ML-r²SCAN predicts that Ni14Fe2Zn5Nb7Mn7 (Amm2) has a G of 73 GPa.